Estimates from a network trained on simulations for known or invented materials (not calculations):

BaCN2 in R3c, C on Ba's site
functional: ML-HSE06
remark: further charges may be stable
ε(+/0) − E_v: 1.47 eV

Ag2CdO4 in I41/a, C on O's site
functional: ML-r2SCAN with HSE06 band edges
remark: further charges may be stable
ε(+/0) − E_v: 1.66 eV

Na2ZrTe3 in Pmm2, No. 25, magnesium at the sodium position
functional: ML-r2SCAN+rVV10 with HSE06 band edges
remark: further charges may be stable
ε(+/0) − E_v: 0.65 eV

BaAl2Ge2O8 feldspar, arsenic at the germanium position
functional: ML-r2SCAN with HSE06 band edges
remark: further charges may be stable
ε(+/0) − E_v: 4.05 eV

CaWO4 in P21/c, F on O's site
functional: ML-HSE06
remark: further charges may be stable
ε(+/0) − E_v: 3.73 eV

Lu3Al5O12 in Ia-3d, Mg on Al's site
functional: ML-r2SCAN with HSE06 band edges
remark: further charges may be stable
ε(+/0) − E_v: 0.61 eV

SbPS4 (antimony thiophosphate) in P-1, No. 2, selenium at the antimony position
functional: ML-r2SCAN+rVV10 with HSE06 band edges
remark: further charges may be stable
ε(+/0) − E_v: 0.99 eV

YSb3O9 in Cmcm, No. 63, vacant oxygen site
functional: ML-r2SCAN with HSE06 band edges
remark: further charges may be stable
ε(+/0) − E_v: 2.28 eV

orthorhombic indium vanadate, hafnium at the indium position
functional: ML-r2SCAN with HSE06 band edges
remark: further charges may be stable
ε(+/0) − E_v: 3.79 eV

Ba2CaAl2P4 in C2/m, No. 12, yttrium at the barium position
functional: ML-HSE06
remark: further charges may be stable
ε(+/0) − E_v: 0.99 eV

K2LiZn3O3 in C2, Ni on Zn's site
functional: ML-HSE06
remark: further charges may be stable
ε(+/0) − E_v: 0.37 eV

CsK5Mg6F18 in Cmcm, No. 63, vacant cesium site
functional: ML-HSE06
remark: further charges may be stable
ε(+/0) − E_v: 0.64 eV

Tb3AlSb2N2 in P4/nmm, Tb on N's site
functional: ML-r2SCAN with HSE06 band edges
remark: further charges may be stable; 4f levels left out
ε(+/0) − E_v: 0.51 eV

AlN (aluminum nitride) in F-43m, No. 216, silicon at the aluminum position
functional: ML-r2SCAN with HSE06 band edges
remark: further charges may be stable
ε(+/0) − E_v: 4.45 eV

ZnGa2S4 in I-42d, interstitial S
functional: ML-r2SCAN+rVV10 with HSE06 band edges
remark: further charges may be stable
ε(+/0) − E_v: 0.88 eV

Pb5SnTi4O15 in Cmm2, No. 35, vacant oxygen site
functional: ML-HSE06
remark: further charges may be stable
ε(+/0) − E_v: 2.72 eV